Within ML-r2SCAN+rVV10, RaMgSiTe4 [Ama2] is found to have a bulk elastic modulus of 23.6 GPa.
CaSO4 [P-6] was studied in ML-DFT (PBEsol), where its bulk elastic modulus equals 63 GPa.